Estimated by a model fitted to DFT

ML-predicted r2SCAN+rVV10 predicts that Bi2TeO5 (100) covered by TaN (10-10) (P-62m) (remark: this method failed a lab check: work of separation) has a W_sep of 2.66 J m-2.

ML-predicted r2SCAN+rVV10 predicts that ZnSe (110) covered by Sc2C (0001) (remark: this method failed a lab check: work of separation) has a W_sep of 2.08 J m-2.

ML-predicted r2SCAN+rVV10 gives the Ca (111)–MnP-structured PdSi (011) interface (remark: this method has passed no lab check, and failed one on pairs that react) a W_sep of 2.54 J m-2.

ML-predicted r2SCAN+rVV10 gives SnSb2Te4 (0001) covered by Ag3PS4 (010) a W_sep of 0.28 J m-2.

ML-predicted r2SCAN+rVV10 gives hexagonal La (0001) covered by Ti2O3 (11-20) a W_sep of 1.89 J m-2.

ML-predicted r2SCAN+rVV10 gives CuAu (001) covered by ScAl3 (110) a W_sep of 3.62 J m-2.

ML-predicted r2SCAN+rVV10 predicts that Co2Si (101) covered by YGa2 (10-11) has a W_sep of 3.41 J m-2.

ML-predicted r2SCAN+rVV10 predicts that Ba2ZnSb2 (110) covered by Ti3B4 (001) (remark: this method failed a lab check: work of separation) has a W_sep of 1.01 J m-2.

ML-predicted r2SCAN+rVV10 gives I4/mmm WSi2(110) on Imm2 Cu2SnTe3(101) a W_sep of 1.69 J m-2.

ML-predicted r2SCAN+rVV10 gives P63/mmc ScTe(10-10) on Pm-3m CoAl(111) a W_sep of 2.16 J m-2.

ML-predicted r2SCAN+rVV10 predicts that I41/amd Sn(110) on Fd-3m TiW(100) [bcc (100)] has a W_sep of 3.06 J m-2.

ML-predicted r2SCAN+rVV10 gives SrSnO3 (001) covered by ScPt (110) (remark: this method failed a lab check: work of separation) a W_sep of 2.76 J m-2.

ML-predicted r2SCAN+rVV10 gives BAs (110) covered by IrSb3 (110) a W_sep of 1.56 J m-2.

ML-predicted r2SCAN+rVV10 predicts that Pd7Se4 (110) covered by CoB (001) has a W_sep of 3.23 J m-2.

ML-predicted r2SCAN+rVV10 gives ZnSe2 (110) covered by t-HfO2 (100) a W_sep of 0.92 J m-2.

ML-predicted r2SCAN+rVV10 gives TiSi2 (001) (Cmcm) covered by NiAl (111) a W_sep of 3.48 J m-2.

ML-predicted r2SCAN+rVV10 gives CuGaSe2 (110) covered by Ti2AlN (0001) (remark: this method failed a lab check: work of separation) a W_sep of 2.96 J m-2.

ML-predicted r2SCAN+rVV10 predicts that Sn (110) covered by YCu5 (0001) has a W_sep of 2.33 J m-2.

ML-predicted r2SCAN+rVV10 predicts that Fm-3m Pt(111) on Pm-3m HfRu(100) has a W_sep of 6.25 J m-2.

ML-predicted r2SCAN+rVV10 predicts that ScN (100) covered by ZnSiN2 (100) has a W_sep of 1.66 J m-2.

ML-predicted r2SCAN+rVV10 gives the Ir (111)–baryte-structured BaSO4 (100) interface (remark: this method failed a lab check: a work of adhesion's change between two substrates) a W_sep of 0.57 J m-2.

ML-predicted r2SCAN+rVV10 predicts that Cu2CdSiTe4 (001) covered by Cu2ZnSiTe4 (001) has a W_sep of 0.58 J m-2.

ML-predicted r2SCAN+rVV10 predicts that Ba2ZnBi2 (010) covered by V2AlC (0001) (remark: this method failed a lab check: work of separation) has a W_sep of 1.81 J m-2.

ML-predicted r2SCAN+rVV10 gives Cmcm TaB(001) on P63/mmc Zr(10-11) a W_sep of 4.73 J m-2.

ML-predicted r2SCAN+rVV10 gives Ba2SnO4 (001) covered by TaRu (101) (remark: this method failed a lab check: work of separation) a W_sep of 1.83 J m-2.

ML-predicted r2SCAN+rVV10 predicts that PbTe (100) covered by PbSb2O6 (10-12) has a W_sep of 0.63 J m-2.

ML-predicted r2SCAN+rVV10 predicts that Pnma Ru2Si(010) on P63/mmc V2AlC(10-10) has a W_sep of 2.81 J m-2.

ML-predicted r2SCAN+rVV10 predicts that NaBr (100) covered by PdCoO2 (01-15) (remark: this method failed a lab check: work of separation) has a W_sep of 0.69 J m-2.

ML-predicted r2SCAN+rVV10 gives AlGa3N4 (010) [wurtzite (11-20)] covered by SrMoO4 (001) a W_sep of 1.66 J m-2.

ML-predicted r2SCAN+rVV10 predicts that LiBr (100) covered by PtIn2 (111) (remark: this method failed a lab check: work of separation) has a W_sep of 0.34 J m-2.

ML-predicted r2SCAN+rVV10 gives NiAs (10-11) covered by Ti2AlN (0001) a W_sep of 4.49 J m-2.

ML-predicted r2SCAN+rVV10 predicts that Nb4O5 (100) covered by TiIr3 (110) has a W_sep of 4.6 J m-2.